Formula; Symmetry; Functional; Result
Ti6Si23SnBiPd; P-6m2, no. 187; ML-DFT-r2SCAN; density ρ 4.37 g/cm³
C18H15NO6; P-1, no. 2; ML-r2SCAN+rVV10 and r2SCAN; E_bind of the hole polaron 160 meV